Rough figures, taken from calculations and perturbed at random

According to approximate HSE06, a defect pair of aluminum incorporated on the silicon sublattice and fluorine incorporated on the oxygen sublattice in hafnium silicate [I4_1/amd] has an ε(1+/0) − E_v of 0.02 eV.
According to approximate HSE06, a defect pair of chlorine incorporated on the oxygen sublattice and zinc incorporated on the copper sublattice in cuprite (copper(I) oxide) (remark: Cl_O–Zn_Cu(+2) is lower with its parts further apart) has an ε(2+/1+) − E_v of 0.58 eV.
At the approximate HSE06 level, a defect pair of aluminum incorporated on the hafnium sublattice and aluminum incorporated on the hafnium sublattice in m-hafnia (remark: the host may rearrange around Al_Hf–Al_Hf(+2); a lower state of Al_Hf–Al_Hf(+2) may be missing) shows an ε(2+/0) − E_v of 0.26 eV.
According to approximate HSE06, a defect pair of carbon incorporated on the arsenic sublattice and the boron vacancy in cubic boron arsenide has a binding energy of the complex (neutral pair from neutral constituents, positive means attraction) of 1.43 eV.